Neural-network predictions for materials that may not exist.

When CaCuSi4 [R-3m] is calculated with ML-r2SCAN, the formation energy is -0.2 eV/atom.
We ran ML-r2SCAN on MgScPS4 [C2/m] and found that its formation energy is -1.3 eV/atom.
We ran ML-r2SCAN on YMo6Sn6 [Immm] and found that its formation energy is -0.1 eV/atom.
When Ac3AlTe6 [I4_1/amd] is calculated with ML-r2SCAN, the formation energy is -1.6 eV/atom.
When La4IrSeS2 [P2/m] is calculated with ML-r²SCAN+rVV10, the formation energy is -2.0 eV/atom.
We ran ML-r2SCAN on BaRh2In5 [Immm] and found that its formation energy is -0.5 eV/atom.
We ran ML-r2SCAN on Sr6SiPN6 [Cm] and found that its formation energy is -1.0 eV/atom.
We ran ML-r2SCAN on Ca2Pd3IrZn4 [P-4m2] and found that its formation energy is -0.5 eV/atom.
When CaGaFe2Ir8 [Cmcm] is calculated with ML-r²SCAN+U, the formation energy is -0.2 eV/atom.
When Ag4Ni3O8 [C2/m] is calculated with ML-r²SCAN+U+rVV10, the formation energy is -0.6 eV/atom.
We ran ML-r²SCANh on Na3MgIn3Hg2Se10 [P2_1/c] and found that its formation energy is -0.8 eV/atom.
When Cs3Cd2GeBr9 [P-3m1] is calculated with ML-r²SCAN+rVV10, the formation energy is -1.4 eV/atom.
When Rb4Ti2Se3S3 [P-1] is calculated with ML-r²SCAN+rVV10, the formation energy is -1.5 eV/atom.
When Gd2Bi3Sb5S5O10 [P21/m] is calculated with ML-r2SCAN, the formation energy is -1.6 eV/atom.
We ran ML-HSE06 on CaLaIrO4 [Pnma] and found that its formation energy is -2.4 eV/atom.
We ran ML-r2SCAN on Sr6Mg5Sn [C2/m] and found that its formation energy is -0.2 eV/atom.
When SnTeO4 [I4/mcm] is calculated with ML-r2SCAN, the formation energy is -1.2 eV/atom.
When ZnMoC2 [Pna21] is calculated with ML-r²SCAN+rVV10, the formation energy is 0.2 eV/atom.
We ran ML-r2SCAN on NbZn2Ag [Cmcm] and found that its formation energy is 0.0 eV/atom.
When V9Ga3FeBi3Pd12 [P-4] is calculated with ML-r2SCAN, the formation energy is -0.3 eV/atom.
We ran ML-r2SCAN on BaRhZn [P-6m2] and found that its formation energy is -0.3 eV/atom.
We ran ML-r2SCAN on Nd2PdSi3 [P6/mmm] and found that its formation energy is -1.0 eV/atom.
We ran ML-MS2 on Ca3LaRh4 [R-3m] and found that its formation energy is -0.4 eV/atom.
When Mg4Cd12Se3S12O [C2/c] is calculated with ML-r²SCAN+rVV10, the formation energy is -1.0 eV/atom.
When Ni2SbO5 [P-1] is calculated with ML-r²SCAN+U, the formation energy is -1.3 eV/atom.
We ran ML-r²SCANh on Cs7(CN)Cl6 [R3] and found that its formation energy is -1.8 eV/atom.
When InGaSe [Cmcm] is calculated with ML-r²SCAN+rVV10, the formation energy is -0.3 eV/atom.
When Ag2Cd3(V2O7)2 [P-1] is calculated with ML-r2SCAN, the formation energy is -2.0 eV/atom.
We ran ML-r2SCAN on Nb2VMg [P4_2/mmc] and found that its formation energy is 0.1 eV/atom.
We ran ML-r²SCAN+U on MgBi2RuS2O4 [P4/mmm] and found that its formation energy is -1.3 eV/atom.
When La3ZnTe2 [P-3m1] is calculated with ML-r²SCAN+rVV10, the formation energy is -1.3 eV/atom.
We ran ML-r2SCAN on Sc3S2Se2 [C2/m] and found that its formation energy is -2.1 eV/atom.